A machine-learned model estimated all of the following values to approximate the stated functional; they are not calculations or measurements. Some random noise has been added.

In the case of the complex formed when one Zn atom in an interstitial position joins a cluster of one Bi substituted next to a vacancy in silicon (remark: all defects neutral), the interstitial trapping energy from ML-estimated HSE06 is about 4.4 eV.
Our ML-estimated r2SCAN estimate of the work of separation after relaxation for the Os(0001)-on-Nb2O5(111) (B-type pentoxide structure) interface carrying 9.9 atoms of Mn per square nanometre (remark: not checked against measurements) is 2.1 J/m².
With exchange and correlation described by ML-estimated HSE06, the binding energy (drop in energy from two distant neutral defects to one neutral pair) for substitutional S on the O site and Bi substituting for O in adjacent positions in the wurtzite ZnO lattice is -0.3 eV.
ML-estimated HSE06 | substitutional Sb on the Ge site and substitutional Be on the Ge site in adjacent positions in the germanium lattice | neutral-state binding energy | about 1.5 eV
Density functional theory with ML-estimated HSE06 puts the binding energy (drop in energy from two distant neutral defects to one neutral pair) for a complex of the Li interstitial and S at a site normally held by O at nearest-neighbour separation in Ga2O3 at -0.71 eV.
The ML-estimated HSE06 data give the neutral binding energy (referenced to the two isolated neutral defects, positive if pairing is favoured) for Sb substituting for Te as a nearest neighbour of a single Ta interstitial in zinc-blende CdTe as 2.1 eV.
Density functional theory with ML-estimated r2SCAN puts the dopant segregation energy (positive if the dopant prefers the semiconductor interior to every interface site) for an interface between amorphous Al2Ti2O7 and Si(001) containing the Co_i defect (remark: an idealized interface; a learned potential made the glass) at -0.19 eV.
Result for Mo(110) in contact with V-ended cubic perovskite-type SrVO3(001) across an interface containing 0.92 ML of O (remark: not checked against measurements), ML-estimated r2SCAN level, relaxed film-substrate work of separation: about 0.4 J/m².
ML-estimated r2SCAN interface segregation energy for an interstitial Li atom in the interfacial region of LaPt2 (relaxed from COD 1523578)/Ge(111) (remark: an idealized interface): -1.1 eV.
Note that the ML-estimated HSE06 neutral-state binding energy for Si with Cr at a site normally held by Si sitting right next to an extra vanadium atom between lattice sites is 3.1 eV.
The solute segregation energy (energy with the dopant at its preferred interface site less that with it in the semiconductor) obtained with ML-estimated r2SCAN for an interstitial Co atom in the interfacial region of amorphous La0.8Si0.2O1.6/Si(001) (remark: an idealized interface; a learned potential made the glass) is about -0.6 eV.
